Estimated by a model fitted to DFT

monoclinic Ga2O3, Co_i–Ge_Ga pair by estimated HSE06 → binding energy (positive if they attract) (between neutral defects) -0.2 eV
GaSb-I, Va_Sb–Re_Ga pair by ML-predicted HSE06 → binding energy (positive if they attract) (Re_Ga(0) + v_Sb(-1) → Re_Ga–v_Sb(-1)) 0.98 eV
sapphire (Al2O3), Y_Al–Li_Al pair by surrogate HSE06 → binding energy (positive if they attract) (Li_Al(+1) + Y_Al(0) → Li_Al–Y_Al(+1)) 0.77 eV
h-BN, K_i–O_N pair by ML-estimated HSE06 → binding energy (positive if they attract) (O_N(+1) + K_i(+1) → O_N–K_i(+2)) -1.56 eV
wurtzite OZn, Mn_Zn–Mg_Zn pair by ML-HSE06 → binding energy (positive if they attract) (Fermi level at the conduction band's bottom) 0.02 eV
4H-CSi, Va_Si–Au_Si pair by ML-predicted HSE06 → binding energy (positive if they attract) (Au_Si(-2) + v_Si(-2) → Au_Si–v_Si(-4)) -0.77 eV
bixbyite In2O3, Co_i–Sn_In pair by estimated HSE06 → binding energy (positive if they attract) (between neutral defects) -0.43 eV
ordered Hf0.5Zr0.5O2 (#7), Zn_Hf–As_O pair, an ordered alloy by ML-predicted HSE06 → binding energy (positive if they attract) (As_O(+7) + Zn_Hf(-1) → As_O–Zn_Hf(+6)) 3.42 eV
monoclinic HfO2 (P21/c), Ag on Hf's site next to interstitial F by ML-estimated HSE06 → binding energy (positive if they attract) (Fermi level at the conduction band's bottom) -0.09 eV
α-quartz SiO2 (P3221), Sr on Si's site next to interstitial Cu by estimated HSE06 → binding energy (positive if they attract) (between neutral defects) 6.84 eV
Si2N2O (Cmc21), Se on O's site next to interstitial Si by ML-predicted HSE06 → binding energy (positive if they attract) (Se_O(0) + Si_i(-2) → Se_O–Si_i(-2)) 0.96 eV
zinc-blende AsGa (#216), interstitial vanadium paired with interstitial lithium by ML-predicted HSE06 → binding energy (positive if they attract) (Li_i(+1) + vanadium_i(+1) → Li_i–vanadium_i(+2)) -0.07 eV
2H-MoS2, Zr_Mo–Sr_Mo pair by ML-estimated HSE06 → binding energy (positive if they attract) (between neutral defects) 1.08 eV
m-O2Zr, W_Zr–I_O pair by ML-HSE06 → binding energy (positive if they attract) (I_O(+3) + W_Zr(+2) → I_O–W_Zr(+5)) -0.86 eV
zinc-blende Si0.5Ge0.5 (#216), Lu_Ge–Ge_Si pair, an ordered alloy by estimated HSE06 → binding energy (positive if they attract) (Ge_Si(0) + Lu_Ge(-1) → Ge_Si–Lu_Ge(-1)) 0.25 eV
zinc-blende CdTe (F-43m), Si on Cd's site next to interstitial Te by estimated HSE06 → binding energy (positive if they attract) (Fermi level at the valence band's top) 0.04 eV